Surrogate-model predictions for materials that may not exist (not calculations)

ML-r2SCAN predicts that BaSrGa2Se5 [Pca21] has a transverse speed of sound of 1.93 km s⁻¹.

ML-r2SCAN gives YNi3Al4 [P4/mmm, no. 123] a slope of ln(magnetic moment) vs. ln(volume) of 2.88.

ML-r²SCAN+rVV10 predicts that Cd8Sb5Se [I-4] has a transverse speed of sound of 1.36 km s⁻¹.

ML-r2SCAN predicts that ScTiSi [P4/nmm] has a 44 component of the elastic stiffness tensor in Voigt notation of 68.1 GPa.